Estimates, from a fitted model

ML-estimated band gap [electron-volts]:
monoclinic Gd0.5Nd0.5Cd4B3O10 (#8) | 3.80
BaS0.51Se0.49 | 3.50
Cd0.7Zn0.3B2F8 | 8.13
NdY3Se6 | 1.58
Ir2Ca3O3 | 0.79
Cs4GeSe4 | 2.48
hexagonal Be0.9Pd0.1O (beryllium palladium oxide) (#186) | 3.47
monoclinic CaCuO6S2 (#15) | 3.12